The following values are all machine-learning estimates of the named functional's results, rather than calculations or measurements. Some random noise has been added.

The relaxed work of separation obtained with surrogate r²SCAN+rVV10 for B-ended aluminium diboride-type ZrB2(0001) coated with Cu(111), with a sheet density of 1.6e14 hydrogen atoms per cm² at the boundary (remark: this method has passed no lab check, and failed one on pairs that react) is 3.70 J m⁻².
If you need the relaxed work of separation (cost per unit area of detaching the film, with the impurity on the more favourable face) for the Ta(110)/rock salt-type ZrN(001) interface after the addition of hydrogen at 1/2 monolayer coverage (remark: this method has passed no lab check, and failed one on pairs that react), surrogate r²SCAN+rVV10 gives 2.65 J m⁻².
Surrogate r²SCAN+rVV10 predicts the relaxed work of separation (impurity left on the energetically preferred surface) for an interface holding 11.5 atoms of chlorine per square nanometre between Ag(111) and rock salt-type ZrN(001) (remark: this method has passed no lab check, and failed one on pairs that react) to be 1.0 J m⁻².
The short answer is that the surrogate r²SCAN relaxed film-substrate work of separation for ZrO2(-111) (baddeleyite type) covered first with 13.5 atoms of manganese per square nanometre and then with Pd(001) (remark: not checked against measurements) is 1.9 J m⁻².
For TiAl(101) bonded to X1 oxyorthosilicate-type La2SiO5(-101) with chlorine at an areal density of 4.8 nm^-2 in between (remark: not checked against measurements), surrogate r²SCAN gives the relaxed work of separation (cost per unit area of detaching the film, with the impurity on the more favourable face) as about 0.2 J m⁻².
Note on the Au(111)-on-rock salt-type NbN(001) interface carrying an amount of fluorine equivalent to 0.19 ML (remark: this method has passed no lab check, and failed one on pairs that react): separation energy per unit area (after relaxation, impurity kept on the side that minimizes the energy) with surrogate r²SCAN+rVV10 is 0.9 J m⁻².
For reference, the surrogate r²SCAN relaxed work of adhesion for an interface holding hydrogen at 2.2 atoms per nm² between Os(0001) and ZrO2(101) (tetragonal zirconia type) (remark: not checked against measurements) is 1.0 J m⁻².
The surrogate r²SCAN prediction for the relaxed adhesion energy (work per area to split the interface, minimized over which surface keeps the impurity) of Zn(0001) bonded to Ti-ended 211 MAX-type Ti2AlC(0001) with chlorine at 5.3 atoms per nm² in between (remark: not checked against measurements) is 0.2 J m⁻².
Density functional theory with surrogate r²SCAN+rVV10 puts the work of separation (relaxed separated slabs minus the joined interface, per unit area, with the impurity on its preferred side) for Sn(100)/wolframite-type ZnWO4(010) with boron at a coverage of 0.80 ML between film and substrate (remark: this method failed a lab check: a work of adhesion's change between two substrates) at 1.0 J m⁻².
The predicted work of separation (relaxed separated slabs minus the joined interface, per unit area, with the impurity on its preferred side) for Bi(0001) in contact with B-ended aluminium diboride-type HfB2(0001) across an interface containing phosphorus at an areal density of 10.0 nm^-2 (remark: not checked against measurements), using surrogate r²SCAN, is 0.4 J m⁻².
The relaxed separation work obtained with surrogate r²SCAN+rVV10 for the Co(0001)/TiO2(100) (rutile type) junction incorporating 3.7e14 atoms/cm² of silicon (remark: this method failed a lab check: a work of adhesion's change between two substrates) is 0.71 J m⁻².
